Approximate values: calculated results with some random noise added.

Checked the approximate HSE06 + spin-orbit coupling shift of the electron barrier for P_Si at the a-Ti₀.₅₀Si₀.₅₀/Si contact (plane 4, site 6, 4 Si neighbours, wide sample 5) and got about -0.32 eV.
For Re migration by the vacancy mechanism in Nb (Im-3m, bcc, on Nb's site, paired with a vacancy of Nb), the approximate DFT-r2SCAN top of the highest hop in which the guest moves is 1.7 eV.
For the F(O)–Zr(Sc) center in cubic scandium oxide (Ia3̄, No. 206), approximate DFT-HSE06 gives the binding energy (positive if they attract) (between neutral defects) as 0.21 eV.
Note on migration of the Cr interstitial in gallium phosphide (GaP) (q = +1, unpaired electrons: 5): migration barrier (in all three dimensions) with approximate DFT-r2SCAN is about 0.71 eV.
The predicted migration barrier (within the (0 0 1) plane) for migration of the Cu interstitial in bulk 2H-molybdenum disulfide (P6₃/mmc, No. 194, q = +1), using approximate DFT-r2SCAN, is about 0.7 eV.
For the unrelaxed work of separation for crystalline Ni3Tc on amorphous HfO2 with 4.5 O/nm² between them (remark: a learned potential made the glass), the approximate DFT-r2SCAN value is about 2.4 J/m².
The value we adopt for the approximate DFT-r2SCAN metastable transition level above valence band (0/-1) of Mg on Hf's site next to interstitial H in HfZrO4 (Pc, an ordered alloy) is 0.0 eV.
The predicted partition energy (inside Ge less inside Si) for P replacing Ge or Si at the interface between Ge and the Si(001) substrate (incorporated dose: 1.69x10^14 at/cm2), using approximate DFT-HSE06, is 0.2 eV.
Within the approximate DFT-HSE06 approximation, the metastable transition level below conduction band (+1/0) for the F(O)–Si(La) center in hexagonal lanthanum oxide (P3̄m1, No. 164) takes the value 0.49 eV.
Question: For palladium containing dissolved molybdenum at 500 kelvin, what is the free energy of segregation to grain boundaries in approximate DFT-r2SCAN? Answer: about -0.18 eV.
Note that the approximate DFT-r2SCAN energy relative to the main interface site (in place of Ge, in the interior of Si0.5Ge0.5) for Sn in place of Ge or Si at the interface of Si0.5Ge0.5 on Ge(001) (1.55×10¹⁴ per cm²) (remark: the alloy is an ordered stand-in) is about 0.1 eV.
For Hf migration by the interstitial mechanism in La2O3 (P-3m1, hexagonal, charge +2, unpaired electrons: 2) (remark: The lowest form's or the saddle's largest moves, in the smaller cell and then in HSE06, add up to over 0.8 Å, so HSE06's value is less sure), we find the approximate DFT-r2SCAN migration barrier (within the (0 0 1) plane) to be about 1.85 eV.
The metastable transition level above valence band (+3/+2) obtained with approximate DFT-r2SCAN for the B(Mg)–N(O) center in magnesium oxide (MgO) is about 0.56 eV.
Applied to Ga migration by the interstitial mechanism in HfZrO4 (Pc, ordered ferroelectric, charge +3), approximate DFT-r2SCAN gives the migration barrier (along [1 0 0]) as about 2.03 eV.
In this work, the segregation energy (from the interior of Al0.25Ga0.75N) for Al- or Ga-site Sn at the Al₀.₂₅Ga₀.₇₅N-on-GaN(0001) interface (incorporated dose: 2.85x10^14 at/cm2) at the approximate DFT-HSE06 level is about -0.08 eV.
Approximate DFT-r2SCAN puts the segregation energy per defect for the ruthenium (101̄1) grain boundary co-doped with fluorine (interstitial site 1) and silicon (tight substitutional site) at about -1.69 eV.
For the segregation energy from the bulk for sample 1 of the contact of amorphous Ni₀.₅₀Si₀.₅₀ on silicon with Si replaced by B at plane 3, site 1 (4 Si neighbours), the approximate HSE06 + spin-orbit coupling value is about -0.39 eV.
Result for the F(O)–Va(Zn) center in zinc oxide (ZnO), approximate DFT-HSE06 level, binding energy (positive if they attract) (between neutral defects): 2.65 eV.
